Compound; Space group; System; Theory; Formation energy of a close antisite pair [eV]
cubic Ir3Cu; Pm-3m; Cu–Ir exchange defect, charge: 0; ML-r²SCAN; 0.05